# Surrogate-model predictions for known or invented materials (not calculations)

R-3m LiRhO2(0001) on P-3m1 MgI2(0001), fit 2 by ML-r2SCAN+rVV10 with HSE06 band edges → valence band step from MgI2 to LiRhO2 2.70 eV
tetragonal Zn4NaS5(001) surface (space group I4/m, no. 87) by ML-r2SCAN+rVV10 → E_vac − EF 5.48 eV